Crystal  Space group  Method  Remark  Result
AlAs0.875P0.125/In0.3125Al0.4375Ga0.25As0.75P0.25 on In0.3125Ga0.6875P(001)  -  ML-HSE06 + SOC  this method failed a lab check  valence band offset ΔEv (positive if lower in In0.3125Al0.4375Ga0.25As0.75P0.25) -0.38 eV
(110)-oriented cubic Mn3GeC surface  Pm-3m, no. 221  ML-r²SCAN  -  surface formation energy 1.57 J/m^2